Crystal; Space group; Case; Functional; Remark; Result
cadmium mercury tetrathiocyanate; #14; -; ML-DFT (r2SCAN); -; shear modulus 5 GPa
indium titanium carbide InTi4C3; #194; (0001) face; an ML model of the study of adsorption in HSE06+D4 (starting from r²SCAN's structures); -; adsorption energy of S by HSE06+D4 -3.9 eV
GeCuNpTe3; #63; -; ML-hybrid DFT (HSE06); -; estimated band gap 0.1 eV
intermetallic Zn2Cu3Pt18Rh; #164; -; ML-DFT (r2SCAN); -; plasma frequency 4.9 eV
C12H11IO; #2; -; ML-r²SCAN and r²SCAN+rVV10; -; static dielectric constant 4.0
Si4Pt2N; #227; neutral silicon monovacancy, Si-rich conditions; ML-DFT (r2SCAN); -; formation energy 0.3 eV
a-Si0.56Te0.44OxNy (N/(N+O) = 0.3); -; -; ML-r²SCAN with HSE06's shift; "a learned potential made the glass; this method failed a lab check"; estimated Tauc gap 3.2 eV
cesium thallium telluride CsTlTe; #11; -; ML-hybrid DFT (HSE06); -; estimated band gap 1.9 eV
amorphous Co54Fe33B13; -; -; ML-DFT (r2SCAN); a learned potential made the glass; density 8.1 g/cm³
PtSi2O6; P42/mnm; O migration by the vacancy mechanism, charge: 2, path: the easiest; ML-HSE06 on a learned potential's paths; -; migration barrier 2.1 eV
ScCuBaTe2Se; #63; zirconium substituting for scandium; ML-hybrid DFT (HSE06); further charges may be stable; transition level above valence band (+1/0) 0.9 eV
Cs2UPaCr3Se8; P2/m; -; ML-r²SCAN+rVV10; -; estimated band gap 0.0 eV
Ca2MnSe3; Pnma; at 300 K; ML-DFT (r2SCAN); -; isotopically pure lattice thermal conductivity 1.5 W/(m K)
vanadium tungsten nitride VW2N3; #63; (010) face; ML-DFT (r2SCAN); -; work function 4.4 eV
intermetallic K2InBi; #57; (100) face; ML-r²SCAN+rVV10; -; surface energy 0.3 J/m2
In0.3125Al0.6875As0.5P0.5/GaAs heterostructure (substrate: Si(110)); -; -; ML-HSE06 + spin-orbit coupling; this method failed a lab check; electron barrier from the first layer into the second 0.3 eV